YMnW2O8 (space group P2/c); ML-DFT-r2SCAN; enthalpy of formation -2.6 eV per atom
Rh, dilute solid solution of iridium; ML-DFT-r2SCAN; solution enthalpy referenced to the pure solute element 0.0 eV
InMo2Pt (space group I41/amd), (100) surface; ML-DFT-r2SCAN; surface energy γ 1.6 J m-2
In0.3125Ga0.6875Sb/In0.25Al0.625Ga0.125As0.375Sb0.625 on In0.125Al0.875Sb(001); ML-HSE06 + spin-orbit coupling (remark: this method failed a lab check); CBO (In0.25Al0.625Ga0.125As0.375Sb0.625 − In0.3125Ga0.6875Sb) 0.3 eV
Sr6YSc(BO3)6 (space group R-3), (10-11) facet, from the bulk band edges; ML-DFT-r2SCAN; valence band maximum below the vacuum level 6.4 eV
HgxZn1−xSe (x = 0.1875)/GaAs heterostructure (substrate: In0.375Al0.625As(001)); ML-HSE06 + spin-orbit coupling (remark: this method failed a lab check); VBO (Hg0.1875Zn0.8125Se − GaAs) -0.7 eV
LiMnP (space group R-3m); ML-DFT-r2SCAN; optical dielectric constant calculated with r2SCAN 9
Ra4FeNbO8 (space group Cmmm), (100) surface; ML-r2SCAN+U; valence band maximum below the vacuum level 2.6 eV
FrTl5Cl6 (space group C2/m), (010) facet, from the bulk band edges; ML-r2SCAN+rVV10; valence band maximum below the vacuum level 5.6 eV
La7Zn5Pt2C (space group P6/mmm); ML-DFT-r2SCAN; plasma energy ħω_p 2.4 eV
ScMg2In (space group Cmcm); ML-r2SCAN+rVV10; G-modulus 32 GPa
LiScTa2Bi4O13 (space group Cmce), neutral Bi vacancy, Bi-rich; ML-DFT-r2SCAN; formation enthalpy 5.6 eV
PbW4O12 (space group Im-3m), (110) surface; ML-DFT-r2SCAN; work function φ 4.7 eV
Ta5Ni13Au2 (space group I4/m), (001) facet; an ML model of the study of adsorption in HSE06 (starting from r2SCAN's structures); ΔE_ads(CO) at the HSE06 level -1.8 eV
RbAlP4O12 (space group C2/m); ML-DFT-r2SCAN (remark: without LO-TO splitting); highest optical phonon frequency at Γ 1342 cm-1
Sc2Ge4Pd2N (space group Pbam); ML-DFT-r2SCAN; plasma energy ħω_p 3.0 eV
I impurity in Al at T = 800 K; ML-DFT-r2SCAN; grain boundary segregation free energy -1.8 eV
LiZr2(AsO4)3 (space group R-3c), interstitial hydrogen atom, in the growth limit that most favours this defect; ML-r2SCAN with HSE06 band edges (remark: further charges may be stable); E_form (E_F at midgap) 0.8 eV
TaNiTe3 bilayer; ML-r2SCAN+rVV10 (remark: this method failed a lab check); separation work 0.35 J m-2
LuAu3O6 (space group P2_1/c), (10-1) facet; ML-r2SCAN+rVV10; surface energy γ 1.4 J m-2
BAlTeO6 (space group P312); ML-HSE06 with spin-orbit coupling; predicted band gap 4.5 eV
AlAs1−xSbx (x = 0.875)/MgS0.3125Se0.4375Te0.25 heterostructure (substrate: GaSb(001)); ML-HSE06 + spin-orbit coupling (remark: this method failed a lab check); VBO (AlAs0.125Sb0.875 − MgS0.3125Se0.4375Te0.25) 1.6 eV
RaLa2MnS5 (space group I4/mcm), (301) facet; ML-r2SCAN+rVV10; valence band maximum below the vacuum level 4.9 eV
Zn0.125Cd0.875Se/Cd0.375Mg0.625Se on Zn0.75Cd0.25Te(001); ML-HSE06 + spin-orbit coupling (remark: this method failed a lab check); CBO (Cd0.375Mg0.625Se − Zn0.125Cd0.875Se) 0.7 eV
SrRh2Ge4 (space group C2/m); ML-DFT-r2SCAN; G-modulus 42 GPa
Ti6Co5Rh (space group Immm); ML-DFT-r2SCAN; enthalpy of formation -0.5 eV per atom
Ge2SiAs3 (space group C2/m), arsenic-site oxygen; ML-DFT-HSE06 (remark: further charges may be stable); transition level ε(0/+) measured from the VBM 0.2 eV
BiPd4Te7 (space group R3), (21-31) facet; ML-RPBE; RPBE ΔE_ads(*H) 0.2 eV
melt-quenched amorphous As0.59S0.21Sb0.14Se0.06; ML-r2SCAN+rVV10 (remark: a learned potential made the glass); ρ 4.5 g/cm3
Ti8Al4CSe3 (space group P-3m1); ML-DFT-r2SCAN; predicted band gap 0.0 eV
YPdTeS (space group P2_1/c), yttrium-site nickel; ML-DD-RSH-CAM (remark: further charges may be stable); transition level ε(0/+) measured from the VBM 0.0 eV
Y3Ti9Ag4Au8 (space group P4/mmm); ML-DFT-r2SCAN; predicted band gap 0.0 eV